Approximate values from a learned model:

CsPuSe2 (R-3m) by ML-r2SCAN+rVV10 => m_e* 8.7 mₑ